Estimates, from a fitted model

Columns: ML-estimated lattice constant a [angstroms]; ML-estimated atomic volume Ω [Å³]
NdHIr (P4/nmm, #129): 5.36, 16.15
MgIrNd4 (F-43m, #216): 14.7, 28.6
Ga2.85B0.15CoN0.74 (Pm-3m, #221): 5.52, 13.35
Ge2SeS3 (P-3m1, #164): 4.85, 25.6
NiCaPF (P4/nmm, #129): 3.81, 14.98
Ag2Zr(BO3)2 (R-3m): 6.18, 11.74
ZnScSbTe (P4/nmm, #129): 4.39, 26.0
RhMn4Fe5 (Im-3m, #229): 5.09, 12.75
Bi12Se (R-3m): 5.07, 34.0
Re0.85Pt0.15 (P63/mmc, #194): 3.18, 14.69
Ba0.8563Sr0.0357La1.01Eu0.1O2.89 (Pm-3m, #221): 5.95, 18.20
PtNbB4 (P6/mmm): 3.25, 9.36
TmAg0.85Cs0.15O2 (R-3m, #166): 4.17, 15.41
LiSr2CCl3N2 (Fd-3m, #227): 9.5, 19.24
Co0.49Ru0.51 (P63/mmc, #194): 2.63, 12.34
GdDyO3 (P63cm, #185): 8.2, 15.10
Bi2Eu3Se4F4 (I4/mmm): 4.21, 21.9
ZnFe2As0.68P1.32 (I4/mmm): 3.89, 13.80
Pt1.21Pd0.6835Ga0.0285Au0.078 (Pm-3m, #221): 4.29, 14.93
Cu9Zn3La2Sb7 (P-6, #174): 8.8, 19.28
Rb3Rh(PO4)2 (P-3m1): 6.9, 15.88
HgBeS2 (I-42d): 5.66, 18.76
Cr2TeO (P63/mmc, #194): 3.67, 15.54
Rb3H6PO7 (R3, #146): 9.3, 13.15